Formula & Symmetry & Case & Method & Remark & Result \\
\hline
As$_2$Se$_2$S bilayer & - & - & ML-r2SCAN+rVV10 & this method failed a lab check & work of separation 0.313 J m⁻² \\
crystalline V$_3$TaN$_4$–a-Al$_2$O$_3$ interface & - & - & ML-DFT-r2SCAN & a learned potential made the glass; this method failed a lab check & effective workfunction Φ$_{eff}$ 3.53 eV \\
Al$_4$AuHf$_2$Pt & P$\bar{3}$m1 & - & ML-DFT-r2SCAN & - & shear modulus G 78 GPa \\
Yb$_3$Si$_5$ contact to BP (001) & - & - & ML-DFT-r2SCAN & - & γ$_{int}$ 0.78 J m⁻² \\
Au$_9$Bi$_2$Hf & P4/mmm & - & ML-DFT-r2SCAN & - & E$_f$ -0.08 eV atom⁻¹ \\
In$_6$MgMn$_{10}$Sn$_5$Zn$_2$ & Imm2 & (100) facet & ML-DFT-r2SCAN & - & work function 4.23 eV \\
a-Al–Si–O–N (30.6 at.% Al, 10.2 at.% Si, 45 at.% O and 14.2 at.% N) & - & - & ML-DFT-r2SCAN & a learned potential made the glass & formation energy -2.56 eV atom⁻¹ \\
CoV & P2$_1$3 & - & ML-DFT-r2SCAN & without LO-TO splitting & highest optical phonon frequency at Γ 329 1/cm \\
amorphous Pd69Al13Hf18 & - & - & ML-DFT-r2SCAN & a learned potential made the glass; the modulus is about 15% above a fully relaxed glass's & E 99 GPa \\
a-Hf–Sr–O–N (29.8 at.% Hf, 8.4 at.% Sr, 49.4 at.% O and 12.4 at.% N) & - & - & ML-r2SCAN+rVV10 & a learned potential made the glass & material density 8.39 g/cm3 \\
H$_3$LuO$_3$ & R$\bar{3}$ & - & ML-DFT-HSE06 & - & predicted band-gap energy 6.30 eV \\
W3Te2Se4 & P-6m2 & interstitial H, in the growth that favours it most & ML-r2SCAN+rVV10 with HSE06 band edges & further charges may be stable & formation energy for E$_F$ in the middle of the band gap 1.00 eV \\
BaCoO$_7$Te$_2$ & Ama2 & - & ML-DFT-r2SCAN & - & CBM effective mass 1.08 m_e \\
Be$_2$GaP$_5$SiSr$_2$ & Ibam & (110) facet & ML-DFT-r2SCAN & - & ionisation energy 4.26 eV \\
a-SiSbTeSe (atomic ratio Si:Sb:Te:Se = 45:10:30:15) & - & - & ML-DFT-HSE06 & a learned potential made the glass & predicted E$_g$ excluding tail states 1.75 eV \\
amorphous B53Hf47 oxide & - & - & ML-r2SCAN with HSE06's shift & a learned potential made the glass; this method failed a lab check & predicted Tauc band gap 6.00 eV \\
Al$_4$Hg & I4/mmm & - & ML-r2SCAN+rVV10 & - & predicted band-gap energy 0.00 eV \\
V16SiC4 & C2/m & (001) surface & ML-DFT-r2SCAN & - & work function 4.18 eV \\
Tc in Ir at 900 K & - & - & ML-DFT-r2SCAN & - & GB segregation free energy -0.06 eV \\
CsFMgTe & P$\bar{4}$2m & - & ML-DFT-HSE06 & - & predicted band-gap energy 3.47 eV \\
S2ZrAl & P4/mmm & (102) surface & ML-DFT-r2SCAN & - & work function 3.75 eV \\
Nb$_7$Zr & R$\bar{3}$m & (11$\bar{2}$0) facet & ML-DFT-r2SCAN & - & surface energy per unit area 2.09 J m⁻² \\
monolayer MoSe$_2$/RuAl (110) interface & - & - & ML-r2SCAN+rVV10 & - & W$_{ad}$ (unrelaxed) 1.36 J m⁻² \\
Cu$_6$Ge$_2$Mn & P4/mmm & (103) facet & ML-DFT-r2SCAN & - & work function 4.56 eV \\